All values below are estimates from a machine-learned model of what the named method would give, not calculations or measurements. Some random noise has been added.

The ML-r2SCAN result for the segregation energy (dopant energy at the best interface site minus that inside the semiconductor) of a single Bi atom replacing Si in the interfacial region of HfNi2Si2/Si(111) (remark: an idealized interface) is about -1.36 eV.
Q: What is the ML-r2SCAN interface segregation energy (referenced to the dopant inside the semiconductor, negative if the best interface site attracts it) for the Ag interstitial at the interface that Si(111) forms with W (remark: an idealized interface)? A: -1.3 eV.
For a system consisting of the C_i defect at an interface site in the Yb3Si5 (AlB2 type with ordered vacancies)/SiGe(001) stack (remark: an idealized interface), the ML-r2SCAN segregation energy (negative when the best interface site is more stable than a site inside the semiconductor) is -2.29 eV.
Evaluating the interface segregation energy (referenced to the dopant inside the semiconductor, negative if the best interface site attracts it) for F at an interstitial site at the interface of NbGe2 (CrSi2 type) on Ge(110) (remark: an idealized interface) with ML-r2SCAN gives about -1.0 eV.
